| Compound | Space group | Case | Functional | Remark | CBM depth below vacuum [eV] |
|---|---|---|---|---|---|
| (1-11)-oriented RbSmSeS surface | P1 | from the bulk band edges | ML-r2SCAN+rVV10 | 4f levels left out | 2.4 |
| (10-10)-oriented calcium thioaluminate surface | P63 | from the bulk band edges | ML-r²SCAN | - | 2.9 |